Predictions of a model fitted to DFT for known or invented materials

formula  space group  system  method  remark  result
In1 O3 V1(11-20) surface  P-31m  -  ML-r2SCAN  -  E_surf 1.2 J m-2
amorphous Ge–Te–S (19 at.% Ge, 56 at.% Te and 25 at.% S)  -  -  ML-r2SCAN+rVV10  a learned potential made the glass  energy of formation 0.0 eV per atom
C1 Ta1 Ti1(110) surface  Pmn2₁  -  ML-r2SCAN  -  E_surf 2.9 J m-2
monolayer PdSe₂ on a NbS₂ electrode  -  -  ML-r2SCAN+rVV10 with HSE06 band edges  this method failed a lab check  n-type Schottky barrier 1.8 eV
Zr  P6/mmm  dilute Zn solute  ML-r2SCAN  -  ΔH_sol (elemental solute reference) -0.1 eV
wurtzite-stannite Cu₂ZnSiSe₄  -  tin-for-zinc substitution  ML-DD-RSH-CAM  further charges may be stable  donor level (0/+) above Ev 1.0 eV
Tl(0001) on CaSnO3(001) (orthorhombic perovskite structure)  -  -  ML-r2SCAN+rVV10  this method failed a lab check  reversible work per unit area to separate the interface into two free surfaces 0.8 J m-2
Ia-3 In2O3(100) on C2/c BiVO4(010)  -  -  ML-r2SCAN+rVV10 with HSE06 band edges  -  hole barrier from In₂O₃ into BiVO₄ -0.3 eV
C₁₆H₁₃N₃  P-1  -  ML-r2SCAN+rVV10  without LO-TO splitting  ω_max(Γ) 3240 cm^-1
Sn(100) bonded to Ni₂Si(100)  -  -  ML-r2SCAN+rVV10  this method failed a lab check  reversible work per unit area to separate the interface into two free surfaces 2.1 J m-2
Ba₀.₅Sr₀.₅Hf₀.₅Sn₀.₅O₃/Sr₀.₅Pb₀.₅ZrO₃ heterojunction (substrate: KNb₀.₅Sb₀.₅O₃(001))  -  -  an ML model of a dielectric-dependent hybrid with spin–orbit coupling  this method failed a lab check  hole barrier from Ba₀.₅Sr₀.₅Hf₀.₅Sn₀.₅O₃ into Sr₀.₅Pb₀.₅ZrO₃ -1.4 eV
Al8AuPd7O24  P21/m  -  ML-HSE06  -  estimated band gap Eg 0.5 eV